Neural-network predictions (not first-principles results).

F_Se in OSe (space group C2, No. 5) was studied in ML-r2SCAN with HSE06 band edges (remark: further charges may be stable), where its charge-state transition level (+/0) referenced to the VBM equals 0.6 eV.

TiC(100)/1L WSSe (Se side down) was studied in ML-r2SCAN+rVV10 with HSE06 band edges (remark: this method failed a lab check), where its n-type SBH equals 1.2 eV.

melt-quenched amorphous Si34.8Sc2.2O42.8N20.1 was studied in ML-HSE06 (remark: a learned potential made the glass), where its predicted bandgap with tail states equals 4.4 eV.

Within ML-r2SCAN+rVV10, C10H12Pa2O4Zn (space group P2/c, No. 13) is found to have a mh of 4 mₑ.

melt-quenched amorphous AsSbSe (atomic ratio As:Sb:Se = 10:22:68) was studied in ML-r2SCAN+rVV10 (remark: a learned potential made the glass), where its energy of formation equals -0.1 eV atom⁻¹.

Within ML-r2SCAN+rVV10, Ca12SnPb2S10O5 (space group C2, No. 5) (temperature: 300) is found to have an isotope-pure κph at T = 300 K, averaged over directions (BTE, r2SCAN) of 1.5 W/mK.

Within ML-r2SCAN+rVV10 on a learned potential's paths, indium diffusing interstitially in AlIn3Sb4P (space group P-1, No. 2) (ion charge: 3, path: the easiest) is found to have a migration barrier of 0.4 eV.

Within ML-r2SCAN, LuBi3O6 (010) (space group Pc, No. 7) is found to have an IP of 5.1 eV.

YAsSe4 (space group P-1, No. 2) was studied in ML-vdW-DF-cx, where its predicted energy gap equals 0.6 eV.

Within ML-HSE06, SrCdGa4O8 (space group Imm2) (remark: without LO-TO splitting) is found to have an ω_max(Γ) of 803 1/cm.

Within ML-r2SCAN+rVV10, Fr2TlYCl6 (space group Fm-3m, No. 225) is found to have a mh of 0.8 mₑ.

Within ML-r2SCAN+U, V_O^{×} in CuSiO3 (space group C2/c, No. 15) (O-rich) is found to have a formation energy of 4.2 eV.

ordered Mg0.8Zn0.2Te (space group R3m, No. 160) (temperature: 300) was studied in ML-r2SCAN+rVV10, where its isotope-pure κph at T = 300 K, averaged over directions (BTE, r2SCAN) equals 10 W/mK.

Within ML-HSE06, the (111) surface of Ca2Hf3S8 (space group Pbam) (from the bulk band edges) is found to have an IP of 6.2 eV.

B2 TiRe(110)/triclinic HfZrO4(101) [baddeleyite (-101)] was studied in ML-r2SCAN+rVV10 (remark: this method failed a lab check), where its ideal work of separation (W_sep) equals 2.2 J m⁻².

P-421m BaSe3(001) on P63/mmc WSe2(0001) was studied in ML-r2SCAN+rVV10 (remark: this method failed a lab check), where its ideal work of separation (W_sep) equals 0.2 J m⁻².

Within ML-r2SCAN, crystalline Ta3TcN4 on top of amorphous Al2O3 (remark: a learned potential made the glass; this method failed a lab check) is found to have an effective workfunction Φ_eff of 5.1 eV.

Within ML-HSE06, As16H15Cl3S2 (space group P-1) is found to have a predicted energy gap of 3.0 eV.

Within ML-r2SCAN, Ni5As (space group C2/m, No. 12) is found to have a bulk modulus of 203 GPa.

Mn2NiRhN (space group P4/mmm) was studied in ML-r2SCAN, where its predicted energy gap equals 0.0 eV.

a-CoAlNb (atomic ratio Co:Al:Nb = 68:26:6) was studied in ML-r2SCAN (remark: a learned potential made the glass), where its density ρ equals 7.3 g cm⁻³.

Within an ML model of a learned potential, melt-quenched amorphous Sr24.9Si18O49N8 is found to have a density ρ of 3.8 g cm⁻³.

Within ML-r2SCAN, TiNi2Ir3 (space group P4/mmm) is found to have an E_form of -0.4 eV atom⁻¹.

Within ML-r2SCAN with HSE06 band edges, Ba_Ca in BaCa6O(PO4)4 (space group R-3m, No. 166) (under the most favorable growth conditions for the defect) (remark: further charges may be stable) is found to have a midgap formation energy of 0.7 eV.